Calculated results with some random noise added

{"formula": "polar orthorhombic HfO2", "case": "vacancy on the oxygen site beside zirconium substituting for hafnium", "xc": "approximate HSE06", "binding energy at E_F = mid-gap [eV]": -0.21}
{"formula": "alpha-quartz SiO2", "sg": "P3221", "case": "first-neighbour pair formed by Hf occupying one Si site and the Hf_Si substitutional defect", "xc": "approximate HSE06", "ε(0/-1) − E_V [eV]": 6.85}